A fitted model's guesses for materials that may not exist (not simulated directly)

Formula  Symmetry  Theory  Electron band mass [m_0]
Se₁₂H₁₃Cl₃N₄O  P-1  ML-r2SCAN+rVV10  1.91
C₉H₈N₂O₇S  C2  ML-r2SCAN+rVV10  7.3
AlCaBO₄  I-4  ML-r2SCAN+U  0.51
Sn₂BaP₂  P4₂mc  ML-r²SCAN  0.45
C₂₂H₂₄Nb₄MgO₈  P-1  ML-r2SCAN+rVV10  14.1
MnPb₄Sb₆S₁₄  P2₁/c  ML-r²SCAN  0.54
ordered Hg₀.₈Zn₀.₂Br₂  R-3m  ML-r2SCAN+rVV10  0.33
TcK₂BrClO₄  R3m  ML-r2SCAN+rVV10  6.7
CaSb₂O₄  Cm  ML-r²SCAN  1.07
PdCs₂Se₂  Immm  ML-r2SCAN+rVV10  0.89
C₁₆H₈BrClF₃NO  P-1  ML-r2SCAN+rVV10  6.4
HoRbSe₂  R-3m  ML-r2SCAN+rVV10  0.50
ordered In₀.₇₅Ga₀.₂₅Sb₀.₂₅P₀.₇₅  P1  ML-r2SCAN+rVV10  0.074
ZnAg₂GeSe₂S₂  Fmm2  ML-r²SCAN  0.128
MoWBiKO₈  C2  ML-r²SCAN  2.9
SrBO₂  C2  ML-r2SCAN+rVV10  0.93
MgCu₃K₄F₁₂  Cmmm  ML-r2SCAN+U  5.0
K7AgSi4O12  Pm  ML-r²SCAN  0.59
PuLi₂Cs₂O₄  C2/m  ML-r²SCAN  16.4
TiRbKO₃  C2/m  ML-r2SCAN+rVV10  3.7
SrYAuTe3  P21/m  ML-r2SCAN+rVV10  0.36
PbAl(OH)2F3  P-1  ML-r2SCAN+rVV10  1.04
NH4Nb(NH3)O(AsO4)  P21  ML-r2SCAN+U+rVV10  7.3
LiB2CN  Pnma  ML-r²SCAN  0.45
Cs2SO3  P-3m1  ML-r²SCAN  1.92
NaCsSiF₆  Pbcm  ML-r²SCAN  0.54
Hg5O4Br2  Pnma  ML-r²SCAN  0.254
BeZnSe₂  Cm  ML-r2SCAN+rVV10  0.272
GaSbS4  P2/m  ML-r2SCAN+rVV10  0.40
InBi₂CaO₆  R3  ML-r²SCAN  2.8
SnPm₂Ca₄S₈  Pca2₁  ML-r²SCAN  0.47
CaK₂Cl₆  Fm-3m  ML-r2SCAN+U+rVV10  1.87